Estimates for ideal, clean interfaces

CuAl(001) (C2/m)/Ca4P2O(001) (I4/mmm) junction | ML-predicted r2SCAN+rVV10 (remark: this method failed a lab check: work of separation) | work of separation (WoS): 1.7 J m⁻²
Pm-3n Nb3Au(100) on Fm-3m Rb2O(100) | ML-predicted r2SCAN+rVV10 (remark: this method failed a lab check: work of separation) | work of separation (WoS): 1.4 J m⁻²